Machine-learning estimates, not calculations

ML-estimated HSE06 run on InGaZnO4 (P2/m, no. 10), Sn_Zn–Ta_Zn pair, ordered alloy structure finished: pairing energy (positive if bound) for neutral pair from neutral constituents = 0 eV
ML-estimated HSE06 run on sapphire (Al2O3), Nb_Al–Zr_Al pair (remark: shallow levels aren't counted) finished: ε(0/+) − Ev = 5.64 eV
ML-estimated r2SCAN run on zinc-blende BN, Ru_i migration, triply positive finished: migration barrier = 2.26 eV
surrogate HSE06 run on Si, C_i–Cu_i pair finished: pairing energy (positive if bound) for EF = Ev + Eg/2 = 0.94 eV
ML-predicted HSE06 run on C (Fd-3m, no. 227), Be_C–Te_C pair finished: pairing energy (positive if bound) for (Be_C-Te_C)•• from Be_C× + Te_C•• = 4.11 eV
estimated HSE06 run on zinc-blende AlAs (F-43m), Nb on Al's site next to interstitial Cl finished: pairing energy (positive if bound) for p-type limit, EF = Ev = -0.33 eV
ML-HSE06 run on tetragonal SrTiO3 (I4/mcm, no. 140), As dopant on an O site complexed with vanadium in an interstitial position (remark: shallow levels aren't counted) finished: ε(4+/6+) − Ev = 1.47 eV
ML-HSE06 run on wurtzite GaN (P63mc), vacancy of Ga next to interstitial Li finished: pairing energy (positive if bound) for (V_Ga-Li_i)′′ from V_Ga′′′ + Li_i• = 3.37 eV
estimated HSE06 run on β-Si3N4, K_Si–Li_i pair (remark: shallow levels aren't counted) finished: ε(+/2+) − Ev = 0.23 eV
ML-predicted HSE06 run on InP, Li_In–V_In pair finished: pairing energy (positive if bound) for (Li_In-V_In)′′′ from Li_In′′ + V_In′ = -0.11 eV
estimated HSE06 run on 3C-SiC, vacancy-mediated Li diffusion on the C sublattice, singly positive finished: migration barrier = 4.95 eV
ML-HSE06 run on ordered Hf0.5Zr0.5O2 (Pc, no. 7), Be_Zr–Sc_Zr pair, ordered alloy structure (remark: shallow levels aren't counted) finished: ε(3-/-) − Ev = 1.77 eV
surrogate HSE06 run on CdTe, I_Te–Nb_Cd pair finished: pairing energy (positive if bound) for (I_Te-Nb_Cd)•• from I_Te• + Nb_Cd• = -0.16 eV
ML-predicted r2SCAN run on GaAs, Sc_i migration, triply positive finished: migration barrier = 1.46 eV
estimated HSE06 run on m-HfO2, Hf_O–Lu_Hf pair finished: pairing energy (positive if bound) for (Hf_O-Lu_Hf)••• from Hf_O•••• + Lu_Hf′ = 1.39 eV
ML-HSE06 run on monoclinic ZrO2, Sr_Zr–W_Zr pair finished: pairing energy (positive if bound) for (Sr_Zr-W_Zr)••• from Sr_Zr× + W_Zr•• + h⁺ = 0.42 eV